CeCuGe2Te in Imm2, orthorhombic, (011) facet by ML-RPBE -> DFT-RPBE CH3 adsorption energy 0.78 eV
Ga3Pd2Sr2 in C2/m, monoclinic, (201) facet by an ML model of the study of adsorption in HSE06+D4 (starting from r2SCAN's structures) -> O adsorption energy (HSE06+D4) -1.38 eV
Ge2SSbSnZr in R-3m, rhombohedral, (01-15) facet by ML-r2SCAN -> meta-GGA (r2SCAN) adsorption energy for *O -0.64 eV
Ba3Bi2MoO9 in P-1, triclinic, (10-1) facet by ML-RPBE -> RPBE ΔE_ads(*N) 2.10 eV
Ag9Pd2Sr3 in Immm, orthorhombic, (001) facet by an ML model of the study of adsorption in HSE06+D4 (starting from r2SCAN's structures) -> H adsorption energy (HSE06+D4) -0.37 eV
CrO3Si in P-1, triclinic, (1-10) facet by an ML model of the study of adsorption in HSE06+D4 (starting from r2SCAN's structures) -> H adsorption energy (HSE06+D4) 0.00 eV
Al7Co8 in I4/mmm, tetragonal, (001) facet by an ML model of the study of adsorption in HSE06 (starting from r2SCAN's structures) -> E_ads(C) from HSE06 1.38 eV
CCa6Pd2 in P2_1/c, monoclinic, (011) facet by an ML model of the study of adsorption in HSE06 (starting from r2SCAN's structures) -> E_ads(O) from HSE06 -2.33 eV
HfSi4TiZr4 in P4/m, tetragonal, (132) facet by ML-RPBE -> RPBE ΔE_ads(*H) -1.08 eV
Mg4N4Ti3 in P-3m1, trigonal, (0001) facet by ML-RPBE -> RPBE ΔE_ads(*O) -1.90 eV
HoO4Sb in P2/c, monoclinic, (010) facet by ML-RPBE -> RPBE ΔE_ads(*N) 2.68 eV
Nb9Zr in P4/m, tetragonal, (100) facet by ML-RPBE -> RPBE ΔE_ads(*H) -0.81 eV
Fe10ScSi2 in C2/m, monoclinic, (201) facet by an ML model of the study of adsorption in HSE06+D4 (starting from r2SCAN's structures) -> F adsorption energy (HSE06+D4) -1.94 eV
IrTa in Pmma, orthorhombic, (001) facet by ML-RPBE -> RPBE ΔE_ads(*H) -0.55 eV
TbFe8Al4 in I4/mmm, (110) surface by ML-r2SCAN -> r²SCAN adsorption energy of NH3 -1.05 eV
Ag3BiIn in P2_1/m, monoclinic, (011) facet by ML-RPBE -> RPBE ΔE_ads(*H) 0.40 eV
IrZn in Pm-3m, cubic, (110) facet by ML-RPBE -> RPBE ΔE_ads(*H) -0.58 eV
Ga3SiSr2 in Fmmm, orthorhombic, (115) facet by an ML model of the study of adsorption in HSE06+D4 (starting from r2SCAN's structures) -> H adsorption energy (HSE06+D4) -0.63 eV
CdPdY2 in P4/mmm, tetragonal, (001) facet by an ML model of the study of adsorption in HSE06 (starting from r2SCAN's structures) -> E_ads(H) from HSE06 -0.78 eV
In2NiPd5 in I4mm, tetragonal, (114) facet by ML-RPBE -> RPBE ΔE_ads(*C) 2.52 eV
Ni12TaTi3 in P4/mmm, tetragonal, (114) facet by an ML model of the study of adsorption in HSE06 (starting from r2SCAN's structures) -> E_ads(H) from HSE06 -0.97 eV
C2TiZr3 in P-3m1, trigonal, (0001) facet by an ML model of the study of adsorption in HSE06+D4 (starting from r2SCAN+rVV10's structures) -> S adsorption energy (HSE06+D4) -3.88 eV
DyCoIn5 in P4/mmm, (100) surface by ML-RPBE -> RPBE ΔE_ads(*N) -0.20 eV
Lu2Ti2O7 in Fd-3m, (110) surface by ML-RPBE -> DFT-RPBE COOH adsorption energy -0.22 eV